ML-r²SCAN+rVV10 gives amorphous SiCN (atomic ratio Si:C:N = 68:23:9, ρ = 2.417 g/cm³) (remark: a learned potential made the glass) an E of 154 GPa.